Machine-learning estimates, not calculations

According to surrogate r2SCAN+rVV10, Ta (110)/ZrSiSe (001) has an interface separation energy of 2.08 J/m^2.
At the surrogate r2SCAN+rVV10 level, Fe4N (111)/TlBiTe2 (01-12) (remark: this method failed a lab check: work of separation) shows an interface separation energy of 1.74 J/m^2.
According to surrogate r2SCAN+rVV10, TiAl (001)/CoF2 (101) (remark: this method failed a lab check: work of separation) has an interface separation energy of 3.29 J/m^2.
At the surrogate r2SCAN+rVV10 level, SiGe (110)/P (010) shows an interface separation energy of 0.57 J/m^2.
At the surrogate r2SCAN+rVV10 level, Fm-3m HfN(100) on I4/mmm TiGa3(112) shows an interface separation energy of 2.02 J/m^2.
At the surrogate r2SCAN+rVV10 level, Cr (100)/NdGa2 (0001) shows an interface separation energy of 2.85 J/m^2.
According to surrogate r2SCAN+rVV10, Nb5Si3 (101)/BiO2 (100) (remark: this method failed a lab check: work of separation) has an interface separation energy of 5.83 J/m^2.
According to surrogate r2SCAN+rVV10, PdSb2 (110)/NbC (100) has an interface separation energy of 1.45 J/m^2.
At the surrogate r2SCAN+rVV10 level, PrMg2 (100)/LiF (100) (remark: this method failed a lab check: work of separation) shows an interface separation energy of 0.42 J/m^2.
At the surrogate r2SCAN+rVV10 level, P-3m1 La2O3(0001) on I41/a CaMoO4(001) shows an interface separation energy of 0.95 J/m^2.
At the surrogate r2SCAN+rVV10 level, Ga2Te5 (100)/AgCuS (100) shows an interface separation energy of 0.54 J/m^2.
According to surrogate r2SCAN+rVV10, Nb (110)/PtCoO2 (0001) has an interface separation energy of 6.83 J/m^2.
According to surrogate r2SCAN+rVV10, CdBr2 (0001)/YTaO4 (010) has an interface separation energy of 0.27 J/m^2.
According to surrogate r2SCAN+rVV10, NaLuS2 (0001)/In6S7 (101) has an interface separation energy of 0.64 J/m^2.
According to surrogate r2SCAN+rVV10, Ba2ZnSb2 (110)/tetragonal HfO2 (100) has an interface separation energy of 0.66 J/m^2.
At the surrogate r2SCAN+rVV10 level, Pt (111)/Ag2F (01-11) shows an interface separation energy of 2.19 J/m^2.